At the ML-r2SCAN+rVV10 level, AlIn12Ga5Se2S16 (C2/m) shows a hole mass of 1.35 m_e.

At the ML-RPBE level, a (0001)-oriented Ag2SeTe2 surface (P6_3/mmc) shows an adsorption energy of O by RPBE of 2.00 eV.

At the ML-DFT-r2SCAN level, a (10-11)-oriented In2SiAs surface (R-3m) shows a work function of 4.38 eV.

At the ML-DFT-r2SCAN level, BaBiAsO6 (P312) (at 300 K) shows an isotopically pure lattice thermal conductivity of 4.8 W/(m K).